{"compound": "AgUI6", "space_group": "P-31m", "method": "ML-r2SCAN+rVV10", "valence-band hole effective mass [m_e]": 1.63}
{"compound": "Fe7S2I10", "space_group": "P-1", "method": "ML-r2SCAN+U+rVV10", "bulk modulus B0 [GPa]": 18.4}
{"compound": "ZnGeTe3Se", "space_group": "P2_13", "method": "ML-r2SCAN", "average electron effective mass [m_e]": 0.77}
{"compound": "amorphous Al0.9Nd0.1O1.5 on monolayer MoS2", "method": "ML-r2SCAN with hybrid band edges", "remark": "a learned potential made the glass; this method failed a lab check; 4f levels left out", "conduction band discontinuity (Al0.9Nd0.1O1.5 relative to MoS2) [eV]": 2.51}